Ir(111) on Sr-ended SrVO3(001) (cubic perovskite structure) / ML-r2SCAN+rVV10 (remark: this method failed a lab check) / separation work 1.31 J/m^2
Al(001) on LaScO3(001) (orthorhombic perovskite structure) / ML-r2SCAN+rVV10 (remark: this method failed a lab check) / separation work 1.40 J/m^2
AgMg(110) in contact with rutile-type IrO2(110) / ML-r2SCAN+rVV10 (remark: this method failed a lab check) / separation work 3.05 J/m^2
Ga(010) in contact with CrB-type NbB(010) / ML-r2SCAN+rVV10 (remark: this method failed a lab check) / separation work 3.49 J/m^2
Ir(111) in contact with B-type pentoxide-type Ta2O5(111) / ML-r2SCAN+rVV10 (remark: this method failed a lab check) / separation work 1.23 J/m^2
Ta(110) in contact with scheelite-type CaMoO4(112) / ML-r2SCAN+rVV10 (remark: this method failed a lab check) / separation work 2.18 J/m^2
NiAl(110) in contact with wurtzite-type BeO(11−20) / ML-r2SCAN+rVV10 (remark: this method failed a lab check) / separation work 0.58 J/m^2
CuAu(101) in contact with Al-ended 211 MAX-type Nb2AlC(0001) / ML-r2SCAN+rVV10 (remark: this method failed a lab check) / separation work 3.26 J/m^2
TiAl(101) in contact with rock salt-type ZrC(001) / ML-r2SCAN+rVV10 (remark: this method failed a lab check) / separation work 2.63 J/m^2
AgMg(110) in contact with orthorhombic perovskite-type LaInO3(100) / ML-r2SCAN+rVV10 (remark: this method failed a lab check) / separation work 1.63 J/m^2
Ag(001) on Ga2O3(100) (β-gallia structure) / ML-r2SCAN+rVV10 (remark: this method failed a lab check) / separation work 0.70 J/m^2
Pt(111) in contact with N-ended TaN(11−21) (ε-TaN type) / ML-r2SCAN+rVV10 (remark: this method failed a lab check) / separation work 3.32 J/m^2
Sn(100) in contact with monoclinic tungsten trioxide-type WO3(−101) / ML-r2SCAN+rVV10 (remark: this method failed a lab check) / separation work 0.49 J/m^2
Ca(111) in contact with FeB-type TiB(101) / ML-r2SCAN+rVV10 (remark: this method failed a lab check) / separation work 2.19 J/m^2
Al(111) in contact with rock salt-type SrO(110) / ML-r2SCAN+rVV10 (remark: this method failed a lab check) / separation work 1.54 J/m^2
Ga(010) in contact with molybdenum disilicide-type WSi2(101) / ML-r2SCAN+rVV10 (remark: this method failed a lab check) / separation work 2.33 J/m^2